{"formula": "monoclinic Cu₂In₂O₅", "sg": "C2/m, monoclinic", "xc": "ML-DFT-HSE06", "predicted bandgap [eV]": 2.6}
{"formula": "TaNi₂Ga/GaN (0001) interface", "xc": "ML-DFT-r2SCAN", "interfacial energy σ [J m⁻²]": 1.7}
{"formula": "PtP2", "sg": "C2/c", "case": "(100) surface", "xc": "ML-r2SCAN+rVV10", "IP [eV]": 5.5}
{"formula": "tetragonal C₂CoNiTb₂", "sg": "P4₂/mcm, tetragonal", "xc": "ML-DFT-r2SCAN", "formation enthalpy [eV atom⁻¹]": -0.4}